Ga8CdMg3O16 (P2) by ML-r²SCAN → G-modulus 88 GPa
Ge31S27Te24Se18 glass by ML-r2SCAN+rVV10 (remark: a learned potential made the glass) → Young modulus 18.4 GPa
α-W, dilute Al solute by ML-r²SCAN → solution energy relative to the elemental solute 0.02 eV
Rb2AgCdF6 (Fm-3m) by ML-r²SCAN → E_f -2.34 eV atom⁻¹
In4Rh3Ru (Im-3m) by ML-PBEsol → electrical resistivity at 300 K 5.1 micro-ohm cm
Y2CaSi2S8 (Cc), aluminum substitutional on calcium, defect formation energy minimized over growth conditions by ML-r2SCAN with HSE06 band edges (remark: further charges may be stable) → defect formation energy with EF halfway between the VBM and CBM 1.20 eV
interface of AlAsP (50% P) with Al0.875Ga0.125As0.8125P0.1875 on GaAs0.125P0.875(001) by ML-HSE06+SOC (remark: this method failed a lab check) → CBO (second layer relative to the first layer) 0.10 eV
Pb5SrSe6 (C2/m), native lead interstitial, defect formation energy minimized over growth conditions by ML-r2SCAN with HSE06 band edges (remark: further charges may be stable) → defect formation energy with EF halfway between the VBM and CBM 1.55 eV